Properties predicted by machine learning for real and hypothetical materials (not simulated directly):

According to ML-DFT-r2SCAN, monoclinic KCaSiBiO<sub>5</sub> [P2<sub>1</sub>/c, monoclinic] has an electronic permittivity by r2SCAN of 3.35.